Formula  Theory  Remark  Material density [g cm⁻³]
melt-quenched amorphous GeO2–Bi2O3–TeO2 (69 mol% GeO2, 17 mol% Bi2O3, 14 mol% TeO2)  ML-r²SCAN+rVV10  a learned potential made the glass  5.70
melt-quenched amorphous In2O3–MgO–WO3–SnO2 (19.8 mol% In2O3, 31.1 mol% MgO, 27.5 mol% WO3, 21.6 mol% SnO2)  ML-r²SCAN+rVV10  a learned potential made the glass  6.23